This document contains no calculations or measurements, only machine-learned estimates of what each named method would give. Some random noise has been added.

Within ML-HSE06, the association energy (energy released on pairing, with all species neutral) for a single Ni atom replacing Si and Se on the Si sublattice side by side in SiGe (F-43m) comes to 1.5 eV.
For the 1NN complex of substitutional Li on the Si site with Ta on the Ge sublattice in SiGe, ML-HSE06 gives the neutral-pair binding energy (positive when the pair is more stable than its separate neutral parts) as 2.9 eV.
System: a single Ta atom replacing Ge as a nearest neighbour of O on a host lattice site in germanium; functional: ML-HSE06; neutral-pair binding energy: 3.05 eV.
Method: ML-HSE06; property: neutral binding energy (referenced to the two isolated neutral defects, positive if pairing is favoured); structure: substitutional P with a single Re atom replacing Ge as its nearest neighbour in Ge; value: 1.4 eV.
The ML-HSE06 functional places the trapping energy (energy released when the neutral cluster binds one more neutral interstitial) for the complex formed when an extra Ti atom between lattice sites joins a vacant site bordered by three Al in substitutional positions in Ge at about 2.6 eV.
The ML-r2SCAN value of the segregation energy (energy change on moving the dopant from inside the semiconductor to its most stable interface site) for N occupying one Si site placed at the amorphous Sn0.6Zn0.4O1.6-on-Si(001) interface (remark: an idealized interface; a learned potential made the glass) is -1.2 eV.
If ML-HSE06 is used for the first-neighbour pair formed by the Ag interstitial and a single Hf atom replacing Ge in germanium, the resulting pair dissociation energy (energy needed to split the neutral pair into isolated neutral defects) is 2.3 eV.
The trapping energy (energy released when the neutral cluster binds one more neutral interstitial) obtained with ML-HSE06 for a vacancy whose nearest neighbours include three S in Si (Fd-3m) after capturing an extra Zr atom between lattice sites is 2.31 eV.
The ML-r2SCAN+rVV10 functional places the relaxed work of separation (cost per unit area of detaching the film, with the impurity on the more favourable face) for the Mo(110)/ZrO2(101) (tetragonal zirconia structure) stack with an amount of Zr equivalent to 0.20 ML between the layers (remark: this method failed a lab check: a work of adhesion's change between two substrates) at 1.1 J/m2.
[ML-r2SCAN] The work of separation (relaxed, with the impurity staying on whichever surface gives the lower energy) for the Pb(001)/Ta-ended TaB2(0001) (aluminium diboride structure) stack with N at a dose of 1.2e15 cm^-2 between the layers (remark: not checked against measurements) is 0.53 J/m2.
Next is interstitial S where Au2Ga meets Si(001) (remark: an idealized interface), where ML-r2SCAN puts the segregation energy at about -1.8 eV.
For the neutral-state binding energy for an interstitial C atom adjacent to a single Cr atom replacing Ge in germanium, the ML-HSE06 value is 3.1 eV.
[ML-r2SCAN] The solute segregation energy (energy with the dopant at its preferred interface site less that with it in the semiconductor) for the Sc2Pt/Si(001) heterointerface hosting the Pt_i defect (remark: an idealized interface) is about -3.3 eV.
We consider Fe substituting for Ge paired with the In-on-Ge substitution at nearest-neighbour distance in Ge (Fd-3m), for which the ML-HSE06 binding energy (energy released when two neutral defects form a neutral pair) is 0.4 eV.
Modelling the Ce(111)/ZrC(001) (rock salt structure) junction incorporating B impurities at 4.5e14 cm⁻² (remark: this method has passed no lab check, and failed one on pairs that react) with ML-r2SCAN+rVV10, one finds that the relaxed separation work is 2.68 J/m².
